Estimates, from a fitted model

Columns: ML-estimated static dielectric constant; ML-estimated Debye θ [K]; ML-estimated bulk modulus [GPa]
strontium gadolinium niobium oxide (Sr2GdNbO6) 31.6 430 140
La2Ta2Ti2TeO14 45.5 380 116
barium tantalum copper oxide (Ba3Ta2CuO9) 26.9 370 139
strontium vanadium zinc oxide (Sr3V2ZnO9) 20.9 400 117
Ca2CoGe2O7 12.4 370 94
zinc calcium oxide (Zn0.89Ca0.11O) 9.1 400 127
MgP2Sn 10.8 350 63
orthorhombic RbVSeO6 (#19) 10.3 300 34.5